Q: What does ML-HSE06 + SOC give for the junction between Hg<sub>x</sub>Cd<sub>1−x</sub>Te (x = 0.6875) and Cd<sub>x</sub>Mg<sub>1−x</sub>Te (x = 0.8125) on Hg<sub>0.625</sub>Mg<sub>0.375</sub>Te(001) (remark: this method failed a lab check)?
A: The VBM of Hg<sub>0.6875</sub>Cd<sub>0.3125</sub>Te relative to Cd<sub>0.8125</sub>Mg<sub>0.1875</sub>Te is 0.44 eV.

Task: estimate the ML-DD-RSH-CAM result for Se<sub>Sb</sub> in Ca<sub>2</sub>AuSb (#225) (remark: further charges may be stable).
Answer: (+1/0) donor level above the valence band 0.25 eV

Task: estimate the ML-HSE06 result for KSnVBr6 (P312).
Answer: predicted electronic band gap 1.01 eV

Task: estimate the ML-HSE06 + SOC result for Zn0.625Cd0.375Se/InAs on InP(001) (remark: this method failed a lab check).
Answer: VBM of Zn<sub>0.625</sub>Cd<sub>0.375</sub>Se relative to InAs -0.94 eV

Q: What does ML-HSE06 give for I<sub>Te</sub> in CsAg<sub>5</sub>Te<sub>3</sub> (#136) (remark: further charges may be stable)?
A: The (+1/0) donor level above the valence band is 0.49 eV.

Task: estimate the ML-r2SCAN result for the (102) surface of LaZn<sub>8</sub>Si<sub>7</sub>Sb<sub>16</sub> (#82).
Answer: E<sub>surf</sub> 0.58 J/m2

Task: estimate the ML-HSE06 result for CrCa<sub>4</sub>S<sub>8</sub> (#194).
Answer: predicted electronic band gap 0.23 eV

Task: estimate the ML-r2SCAN result for a neutral Sb vacancy in Tl3SbS4 (P-1) (Sb-rich).
Answer: formation enthalpy 2.66 eV

Q: What does ML-r²SCAN+rVV10 give for Rb<sub>4</sub>LiCuAl<sub>2</sub>P<sub>4</sub> (#25)?
A: The rigidity modulus is 19.5 GPa.

Q: What does ML-r²SCAN+rVV10 give for the (120) surface of TlZn<sub>5</sub>O(OH)<sub>6</sub>F<sub>5</sub> (#1)?
A: The E<sub>surf</sub> is 0.73 J/m2.

Q: What does ML-r²SCAN+rVV10 give for Na<sub>2</sub>PtI<sub>6</sub> (#225)?
A: The rigidity modulus is 7.4 GPa.

Q: What does ML-HSE06 give for interstitial F in Li2PO3F (C2/c) (remark: further charges may be stable)?
A: The (0/-1) acceptor level above the valence band is 2.23 eV.

Q: What does ML-r2SCAN give for Tc<sub>4</sub>Os<sub>4</sub>CN (#156)?
A: The incompressibility is 367 GPa.

Q: What does ML-r2SCAN give for NiIr<sub>5</sub> (#59)?
A: The formation energy is 0.05 eV atom⁻¹.

Task: estimate the ML-r²SCAN+rVV10 with HSE06 band edges result for In(101)/GeO<sub>2</sub>(101) (rutile type).
Answer: E<sub>c</sub> − E<sub>F</sub> at the interface 0.54 eV

Q: What does ML-r2SCAN give for In in the Ti matrix (T = 600 K)?
A: The ΔG<sub>seg</sub> (bulk → GB) is -0.23 eV.

Q: What does ML-r2SCAN give for the MoW–amorphous HfO<sub>2</sub> interface, with 7 O/nm² at the interface (remark: a learned potential made the glass)?
A: The unrelaxed work of separation is 2.90 J/m2.

Q: What does ML-HSE06 + SOC give for the junction between Cd<sub>0.375</sub>Mg<sub>0.625</sub>S<sub>0.0625</sub>Te<sub>0.9375</sub> and Hg<sub>0.5</sub>Mg<sub>0.5</sub>Se<sub>0.125</sub>Te<sub>0.875</sub> on MgTe(001) (remark: this method failed a lab check)?
A: The CBM of Hg<sub>0.5</sub>Mg<sub>0.5</sub>Se<sub>0.125</sub>Te<sub>0.875</sub> relative to Cd<sub>0.375</sub>Mg<sub>0.625</sub>S<sub>0.0625</sub>Te<sub>0.9375</sub> is -0.77 eV.

Task: estimate the ML-r²SCAN+rVV10 result for Ba<sub>3</sub>Zr<sub>2</sub>PbS<sub>8</sub> (#2).
Answer: effective hole mass 1.39 m₀

Task: estimate the ML-HSE06 result for P vacancy in Rb3Al2P3 (P21/m) (remark: further charges may be stable).
Answer: (0/-1) acceptor level above the valence band 2.03 eV

Task: estimate the ML-r2SCAN result for Pb<sub>2</sub>MgMoO<sub>6</sub> (#225).
Answer: optical dielectric constant 6.33

Q: What does ML-r²SCAN+rVV10 give for Sr3Bi2Sb (P-3m1)?
A: The formation energy is -1.00 eV atom⁻¹.

Task: estimate the ML-HSEsol result for Al<sub>32</sub>BiAs<sub>15</sub>P<sub>16</sub> (#82).
Answer: formation energy -0.62 eV atom⁻¹

Task: estimate the ML-r²SCAN+rVV10 result for TlBi<sub>7</sub>Te<sub>7</sub>I<sub>7</sub>Br (#146).
Answer: CBM effective mass 0.33 m₀

Q: What does ML-r2SCAN give for SrBeHf2N4 (Cmcm)?
A: The formation energy is -1.66 eV atom⁻¹.

Q: What does ML-r2SCAN give for CsAg<sub>2</sub>VSe<sub>4</sub> (#40)?
A: The r2SCAN electronic dielectric constant is 5.74.

Q: What does ML-r²SCAN+rVV10 give for trigonal BaZnO<sub>2</sub>(0001) covered by orthorhombic PtSi(100) (remark: this method failed a lab check)?
A: The work of separation (WoS) is 2.65 J/m2.

Task: estimate the ML-r²SCAN+rVV10 result for Zr<sub>2</sub>WSiS<sub>8</sub> (#149).
Answer: incompressibility 35.2 GPa

Q: What does ML-r2SCAN give for Fr<sub>2</sub>AgF<sub>6</sub> (#139)?
A: The effective hole mass is 15.6 m₀.

Task: estimate the ML-r²SCAN+rVV10 result for CsGd2CuSe4 (Cmcm).
Answer: rigidity modulus 28.7 GPa

Task: estimate the ML-r2SCAN result for glassy La-B-Si-O (cation ratio La:B:Si = 86:8:6) (remark: a learned potential made the glass).
Answer: total dielectric constant (electronic + ionic) 24.4

Task: estimate the ML-r2SCAN result for the (01-12) surface of IrPd3Al4 (R3).
Answer: workfunction 4.62 eV